Surrogate-model predictions for materials that may not exist

[ML-r²SCAN+rVV10] orthorhombic RbPSe2S in Immm, (011) surface: ionization energy = 5.2 eV
[ML-r²SCAN+rVV10] orthorhombic selenium tetrafluoride (SeF4) in P212121, (103) surface: ionization energy = 8.8 eV
[ML-r²SCAN+rVV10] CuBe2GaS4 in Pnma, (001) surface: ionization energy = 5.7 eV
[ML-r²SCAN+rVV10] GaAlSi2As2 in P63mc, (11-20) surface: ionization energy = 5.2 eV
[ML-r2SCAN meta-GGA] Pa2ZrO7 in R-3m, (01-12) surface: ionization energy = 7.1 eV
[ML-r²SCAN+rVV10] triclinic GeSiTe3 in P-1, (1-21) surface: ionization energy = 5.3 eV
[ML-r²SCAN+rVV10] cubic CsNa2Sb (cesium sodium antimonide) in Fm-3m, (111) surface: ionization energy = 1.9 eV
[ML-r2SCAN meta-GGA] rhombohedral cadmium hexafluorozirconate (CdZrF6) in R-3, (01-12) surface: ionization energy = 10.0 eV